# Values estimated by a neural network for known or invented materials (not first-principles results)

FeGa₃O₆ (Pmma) was studied in ML-r2SCAN+U, where its bulk elastic modulus equals 198 GPa.

LiNi3 (I4/mmm) was studied in ML-r2SCAN, where its bulk elastic modulus equals 144 GPa.